Estimates for ideal, clean interfaces

Pnma YFeO3(001) on Pbam Bi2Al4O9(010) by estimated r2SCAN+rVV10 => work of interfacial separation 0.89 J/m²
tetragonal Ba₂CaWO₆(101) with an orthorhombic Ag₃Sn(100) overlayer by estimated r2SCAN+rVV10 (remark: this method failed a lab check: work of separation) => work of interfacial separation 0.85 J/m²